tetragonal Cu3PAu4 (I-42m, #121), neutral Cu vacancy, in the copper-rich limit | ML-r²SCAN+rVV10 | defect formation enthalpy ΔHf: 0.17 eV
Hf4GeC2S (P-6m2), neutral S vacancy, S-rich | ML-r²SCAN+rVV10 | defect formation enthalpy ΔHf: 4.19 eV
monoclinic ZnMo6N4 (Cm, #8), neutral N vacancy, in the nitrogen-rich limit | ML-r2SCAN | defect formation enthalpy ΔHf: 1.18 eV
tetragonal RaTeO4 (I4_1/a, #88), neutral Te vacancy, in the tellurium-rich limit | ML-r2SCAN | defect formation enthalpy ΔHf: 8.07 eV
tetragonal Mg3Zr3VFe2Rh3 (P4/mmm, #123), neutral Mg vacancy, in the magnesium-rich limit | ML-r2SCAN | defect formation enthalpy ΔHf: 1.65 eV
cubic Am2Ge2O7 (Fd-3m, #227), neutral O vacancy, in the oxygen-rich limit | ML-r2SCAN | defect formation enthalpy ΔHf: 4.42 eV
hexagonal Ba3CrC3 (P6_3/m, #176), neutral C vacancy, in the carbon-rich limit | ML-r2SCAN | defect formation enthalpy ΔHf: 1.54 eV
monoclinic BiP3Se6 (P2_1/m, #11), neutral P vacancy, in the phosphorus-rich limit | ML-r²SCAN+rVV10 | defect formation enthalpy ΔHf: 0.78 eV
orthorhombic TiPt2Cu (Pmmn, #59), neutral Cu vacancy, in the copper-rich limit | ML-r2SCAN | defect formation enthalpy ΔHf: 1.17 eV
monoclinic PbHg4Zn4Sn3O16 (P2, #3), neutral O vacancy, in the oxygen-rich limit | ML-r2SCAN | defect formation enthalpy ΔHf: 1.49 eV
orthorhombic Ag2HgSiS4 (Pmn2_1, #31), neutral Ag vacancy, in the silver-rich limit | ML-r2SCAN | defect formation enthalpy ΔHf: 0.69 eV
monoclinic scandium oxide (Sc2O3) (Cc, #9), neutral Sc vacancy, in the scandium-rich limit | ML-r2SCAN | defect formation enthalpy ΔHf: 12.64 eV
rhombohedral RhPd7 (R-3m, #166), neutral Rh vacancy, in the rhodium-rich limit | ML-r2SCAN | defect formation enthalpy ΔHf: 0.99 eV
tetragonal Co2NiAl2 (I4mm, #107), neutral Co vacancy, in the cobalt-rich limit | ML-r2SCAN | defect formation enthalpy ΔHf: 1.01 eV
orthorhombic RhPt2As4P2 (Pbca, #61), neutral Pt vacancy, in the platinum-rich limit | ML-r2SCAN | defect formation enthalpy ΔHf: 3.40 eV
tetragonal PrCu4In8 (I4/mmm, #139), neutral Pr vacancy, in the praseodymium-rich limit | ML-r2SCAN | defect formation enthalpy ΔHf: 2.15 eV
RbSr2IrO6 (I4/m), neutral O vacancy, O-rich | ML-r2SCAN | defect formation enthalpy ΔHf: 0.85 eV
Lu2CrO6 (I-42m), neutral Cr vacancy, Cr-rich | ML-r²SCAN+U | defect formation enthalpy ΔHf: 11.45 eV
MnPt4Al3 (I4/mmm), neutral Pt vacancy, Pt-rich | ML-r2SCAN | defect formation enthalpy ΔHf: 1.48 eV
Ba2As2H7 (P-1), neutral Ba vacancy, Ba-rich | ML-r2SCAN | defect formation enthalpy ΔHf: 3.76 eV
La3CuRhO6 (R-3c), neutral O vacancy, O-rich | ML-r²SCAN+U | defect formation enthalpy ΔHf: 4.03 eV
orthorhombic TaZnGe (Pnma, #62), neutral Ge vacancy, in the germanium-rich limit | ML-r2SCAN | defect formation enthalpy ΔHf: 1.03 eV
monoclinic ScSbS3 (P2_1/m, #11), neutral Sb vacancy, in the antimony-rich limit | ML-r²SCAN+rVV10 | defect formation enthalpy ΔHf: 1.77 eV
tetragonal Al2GeTe (I-42d, #122), neutral Al vacancy, in the aluminum-rich limit | ML-r2SCAN | defect formation enthalpy ΔHf: 2.48 eV
monoclinic Ce4GaTe3 (P2/c, #13), neutral Te vacancy, in the tellurium-rich limit | ML-r²SCAN+rVV10 | defect formation enthalpy ΔHf: 4.55 eV
monoclinic silver cyanate (AgOCN) (P2_1/m, #11), neutral C vacancy, in the carbon-rich limit | ML-r2SCAN | defect formation enthalpy ΔHf: 2.45 eV
rhombohedral Sc12V8C19 (R-3m, #166), neutral C vacancy, in the carbon-rich limit | ML-r2SCAN | defect formation enthalpy ΔHf: 0.04 eV
tetragonal LiTePb2 (I4/mmm, #139), neutral Te vacancy, in the tellurium-rich limit | ML-r²SCAN+rVV10 | defect formation enthalpy ΔHf: 2.33 eV
orthorhombic Sn2AgSe (Cmcm, #63), neutral Ag vacancy, in the silver-rich limit | ML-r2SCAN | defect formation enthalpy ΔHf: 0.37 eV
V2N3 (Pnma), neutral V vacancy, V-rich | ML-r2SCAN | defect formation enthalpy ΔHf: 4.91 eV
hexagonal ordered Hg0.25Zn0.75 (P6_3/mmc, #194), neutral Zn vacancy, in the zinc-rich limit | ML-r2SCAN | defect formation enthalpy ΔHf: -0.06 eV
Mn3Ga2C (P4132), neutral Ga vacancy, Ga-rich | ML-r2SCAN | defect formation enthalpy ΔHf: 1.08 eV